crystal, functional, unrelaxed work of separation W_sep [J m⁻²]
ML PtS2 contacted by Ru(10-11), ML-r²SCAN+rVV10, 2.52
ML TiS3 contacted by As(0001), ML-r²SCAN+rVV10, 0.32
monolayer ZrNCl on NbS2, ML-r²SCAN+rVV10, 0.24
ML MoSSe (S side down) contacted by Nb(100), ML-r²SCAN+rVV10, 3.50
monolayer ZrS2 on NbS2, ML-r²SCAN+rVV10, 0.26
monolayer MoSe2 on In(101), ML-r²SCAN+rVV10, 0.44
ML SnS2 contacted by RhTe2, ML-r²SCAN+rVV10, 0.26
monolayer MoSi2N4 on Ni(111), ML-r²SCAN+rVV10, 0.52
monolayer WSe2 on Pt(111), ML-r²SCAN+rVV10, 0.94
monolayer BiOCl on Co(0001), ML-r²SCAN+rVV10, 0.46
monolayer HfSe2 on TiTe2, ML-r²SCAN+rVV10, 0.26
ML HfSe2 contacted by Cd(0001), ML-r²SCAN+rVV10, 0.52
monolayer GaS on Rh(100), ML-r²SCAN+rVV10, 1.46
monolayer SnSe2 on TiS2, ML-r²SCAN+rVV10, 0.24
ML SnSe contacted by Tl(0001), ML-r²SCAN+rVV10, 0.54
monolayer SnO on Ti(11-20), ML-r²SCAN+rVV10, 3.04